Rough figures, taken from calculations and perturbed at random

The F interstitial immediately neighbouring Fe at a site normally held by Ga in wurtzite GaN was studied in approximate HSE06 (remark: Fe_Ga–F_i can rearrange into a lower defect; F_i can rearrange into a lower defect), where its neutral binding energy equals 0.73 eV. Within approximate HSE06, one Mg atom in place of a host Si atom directly beside the C-on-Si substitution in beta-Si3N4 is found to have a complex binding energy for total charge -1 of 1.47 eV. Be on the Al sublattice immediately neighbouring Mg on the Al sublattice in wurtzite AlN [P63mc] was studied in approximate HSE06, where its defect-pair binding energy for Be_Al(0) + Mg_Al(0) → Be_Al–Mg_Al(0) equals 0.47 eV. Within approximate HSE06, a nearest-neighbor pair of a V_W vacancy and a niobium atom occupying a tungsten site in bulk 2H-WSe2 is found to have a binding energy (attraction positive) for Nb_W(-1) + v_W(0) + h⁺ → Nb_W–v_W(0) of 0.49 eV. Within approximate HSE06, an empty O lattice site and a single Ca atom replacing Y on neighbouring sites in cubic Y2O3 is found to have a binding energy (positive if they attract) (Ca_Y(-1) + v_O(+1) → Ca_Y–v_O(0)) of 0.56 eV. Within approximate HSE06, a complex of In at a Hf site and an O vacancy in monoclinic HfO2 [P21/c] is found to have a binding energy (positive if they attract) (In_Hf(0) + v_O(+2) → In_Hf–v_O(+2)) of 0.76 eV. Within approximate HSE06, a vacancy on the zinc site beside a chlorine atom occupying an oxygen site in B4 ZnO is found to have a E_B (neutral) of 3.28 eV. F in place of one O atom beside C substituting for Si in alpha-quartz SiO2 [P3221] was studied in approximate HSE06 (remark: the host may rearrange around F_O(0)), where its pair binding energy (C_Si(0) + F_O(0) → C_Si–F_O(0)) equals 2.33 eV. Within approximate HSE06, P in place of one C atom next to interstitial H in diamond is found to have a binding energy for E_F pinned at mid-gap of 0.59 eV. Within approximate HSE06, a complex of Li at a site normally held by Zn and a single Al atom replacing Zn at nearest-neighbour separation in InGaZnO4 [P2/m] (an ordered alloy) is found to have a complex binding energy, Al_Zn(+1) + Li_Zn(-1) → Al_Zn–Li_Zn(0) of 0.36 eV. Within approximate HSE06, a nearest-neighbor pair of N on the O site and B at a Si site in hafnon, HfSiO4 (remark: B_Si–N_O(+1) has rearranged away from the named sites) is found to have a reaction energy gain for B_Si(0) + N_O(+1) → B_Si–N_O(+1) of 2.66 eV. Within approximate HSE06, Mg on the Si site next to substitutional Sc on the Si sublattice in 4H-SiC is found to have a binding energy (attraction positive) for Mg_Si(+1) + Sc_Si(0) → Mg_Si–Sc_Si(+1) of 0.21 eV. Within approximate HSE06, N on O's site next to Y on Zr's site in Hf0.5Zr0.5O2 in hafnia's polar orthorhombic form, with Hf and Zr in alternate (001) planes is found to have a reaction energy gain for N_O(+4) + Y_Zr(-1) → N_O–Y_Zr(+3) of 0.16 eV. Within approximate HSE06, one Cl atom in place of a host O atom and La at a site normally held by Al side by side in α-Al2O3 is found to have an energy released by the reaction Cl_O(+1) + La_Al(+1) → Cl_O–La_Al(+2) of 0.41 eV. Within approximate HSE06, a complex of Hf at a Ga site and Zn replacing a Ga atom in β-Ga2O3 is found to have a charge-conserving binding energy for Hf_Ga(+1) + Zn_Ga(0) → Hf_Ga–Zn_Ga(+1) of 0.21 eV. The nearest-neighbour configuration of N at a site normally held by O and the Ti-on-In substitution in c-In2O3 was studied in approximate HSE06, where its binding energy of the neutral pair equals 1.1 eV. Within approximate HSE06, a complex of Ge at a La site and Ge replacing a La atom in hexagonal La2O3 [P-3m1] (remark: the host may rearrange around Ge_La–Ge_La(+3)) is found to have a binding energy (Fermi level at the host's own trapped hole's level) of 0.22 eV. Within approximate HSE06, Ca substituting for Zr and one Ca atom in place of a host Zr atom side by side in m-ZrO2 (remark: the host may rearrange around Ca_Zr–Ca_Zr(+1); a lower state of Ca_Zr–Ca_Zr(+1) may be missing; the host may rearrange around Ca_Zr(0)) is found to have a complex binding energy, Ca_Zr(0) + Ca_Zr(0) + h⁺ → Ca_Zr–Ca_Zr(+1) of 0.68 eV.